Machine-learning estimates, not calculations

| formula | method | W_sep [J/m^2] |
|---|---|---|
| cubic K2Se(111) on a hexagonal BeO(0001)B substrate | ML-estimated r²SCAN+rVV10 | 1.3 |